Ti12Mo4N15 [P4/mmm], (100) surface / ML-r2SCAN / work function 3.20 eV
O-terminated diamond(001) with a VZn3 overlayer / ML-r2SCAN / interface energy -2.70 J/m²
ZnSe(001) with a ScCo overlayer / ML-r2SCAN with HSE06 band edges (remark: this method failed a lab check) / electron barrier 0.67 eV
Al0.3125Ga0.6875As0.375Sb0.625/InGaAs (In fraction 0.625) on InAs0.8125P0.1875(001) / ML-HSE06 + SOC (remark: this method failed a lab check) / electron barrier from the first layer into the second -0.81 eV
NbTiSi4 [No. 22], (011) face / ML-r2SCAN / surface energy 1.98 J/m²
GdSc2H2 [No. 139] / ML-r2SCAN / bulk modulus 66 GPa
Cu [No. 225], scandium dissolved at low concentration / ML-r2SCAN / heat of solution from its element 0.03 eV
ReZnSr2O6 [No. 14] / ML-HSE06 / estimated band gap 1.21 eV
BaAgCuGeSn4 [No. 82] / ML-r2SCAN+rVV10 / shear modulus 22.2 GPa
amorphous Si0.49Zn0.4Nb0.11O0.81N0.563 / ML-r2SCAN with HSE06's shift (remark: a learned potential made the glass; this method failed a lab check) / estimated Tauc gap 3.55 eV
AgNiCo3Ga11 [No. 160] / ML-r2SCAN / formation energy -0.14 eV per atom
InScLa2S6 [No. 14], (10-1) face, from the bulk band edges / ML-HSE06 / ionization energy 6.39 eV
RbBH4 [No. 137], Rb-site Sr / ML-r2SCAN with HSE06 band edges (remark: further charges may be stable) / transition level above valence band (+1/0) 6.33 eV
HgCrIrO6 [C2] / ML-TASK / estimated band gap 0.19 eV
amorphous As37Sb12Se51 (at.%) / ML-r2SCAN+D3 (remark: a learned potential made the glass) / formation energy -0.04 eV/atom
amorphous (Lu2O3)0.418(PbO)0.582 / ML-r2SCAN+rVV10 (remark: a learned potential made the glass) / Young's modulus 61 GPa
MoV on amorphous ZrO2 / ML-r2SCAN (remark: a learned potential made the glass) / unrelaxed work of separation 3.23 J/m²
Bi4O4Se3 [No. 38] / ML-r2SCAN / static dielectric constant 92
Y(SeO3)F [P-1] / ML-HSE06 / electronic permittivity 2.82
Gd9Sc3H12Rh4O32 [No. 166] / ML-r2SCAN / hole mass 6.1 m_e
a-Al2O3–W3Ga interface / ML-r2SCAN (remark: a learned potential made the glass) / unrelaxed work of separation 1.19 J/m²
Ga2Y2Te [No. 166], (10-11) face / ML-r2SCAN+rVV10 / work function 3.46 eV
Gd6CoTe2 [P-62m] / ML-r2SCAN / bulk modulus 55 GPa
amorphous Si61Ca20Ga19 oxide / ML-r2SCAN with HSE06's shift (remark: a learned potential made the glass; this method failed a lab check) / estimated Tauc gap 5.63 eV
VZrN2 [No. 123], v_N migration, path: the easiest / ML-r2SCAN on a learned potential's paths / migration barrier 2.26 eV
Ba(OCN)2 [C2/c] / ML-r2SCAN / static dielectric constant 7.8
amorphous Cu75Ni11Ta10Zn4 (at.%) / ML-r2SCAN (remark: a learned potential made the glass; the modulus is about 15% above a fully relaxed glass's) / Young's modulus 101 GPa
Sb2O3(100) covered by Rh(111) / ML-r2SCAN+rVV10 with HSE06 band edges / electron barrier 1.46 eV
Pt3K2Ge4 [No. 139], (001) face / ML-r2SCAN+rVV10 / surface energy 0.30 J/m²
Tl3SbTe3 [No. 7], at 300 K / ML-r2SCAN+rVV10 / isotopically pure lattice thermal conductivity 0.311 W/(m K)
amorphous Hf64P36 oxide / ML-r2SCAN with HSE06's shift (remark: a learned potential made the glass; this method failed a lab check) / estimated Tauc gap 5.97 eV
Ba4Ca6Zn2As6O3 [I4/mmm] / ML-HSE06 / estimated band gap 1.10 eV